Surrogate-model predictions

Within ML-predicted r2SCAN+rVV10, cubic calcium fluoride (110) on a cubic lithium sulfide (110) substrate is found to have a work of separation of 1.05 J/m².

Within ML-predicted r2SCAN+rVV10, 1T-PtTe2(0001) on a NaCl-type erbium arsenide (100) substrate is found to have a work of separation of 0.59 J/m².

cubic yttrium dihydride (110) on an orthorhombic Bi2TeO6(010) substrate was studied in ML-predicted r2SCAN+rVV10 (remark: this method failed a lab check: work of separation), where its work of separation equals 3.47 J/m².

hexagonal beryllium(0001) on a half-Heusler VFeSb(110) substrate was studied in ML-predicted r2SCAN+rVV10 (remark: this method failed a lab check: work of separation), where its work of separation equals 3.03 J/m².

Within ML-predicted r2SCAN+rVV10, α-Pt2Si(101) on a monoclinic lanthanum niobate (010) substrate (remark: this method failed a lab check: work of separation) is found to have a work of separation of 0.62 J/m².

tetragonal titanium trialuminide (112) on a hcp osmium(0001) substrate was studied in ML-predicted r2SCAN+rVV10, where its work of separation equals 4.57 J/m².

cubic Laves phase HfMo2(111) on a cubic potassium hexafluorosilicate (111) substrate was studied in ML-predicted r2SCAN+rVV10 (remark: this method failed a lab check: work of separation), where its work of separation equals 0.96 J/m².

Within ML-predicted r2SCAN+rVV10, La(001) on MgCO3(10−14) (calcite structure) (remark: this method failed a lab check: a work of adhesion's change between two substrates) is found to have a work of separation of 0.61 J/m².

perovskite yttrium scandate (100) on a trigonal silicon nitride (10-10) substrate was studied in ML-predicted r2SCAN+rVV10, where its work of separation equals 3.11 J/m².

I4/mcm Ta2Ni(110) on P42/mnm MoO2(101) was studied in ML-predicted r2SCAN+rVV10, where its work of separation equals 4.32 J/m².

cubic iron(110) on a monoclinic magnesium tungstate (010) substrate was studied in ML-predicted r2SCAN+rVV10 (remark: this method failed a lab check: work of separation), where its work of separation equals 1.03 J/m².

orthorhombic perovskite SRO(010) on an orthorhombic La2TiO5(100) substrate was studied in ML-predicted r2SCAN+rVV10 (remark: this method failed a lab check: work of separation), where its work of separation equals 2.17 J/m².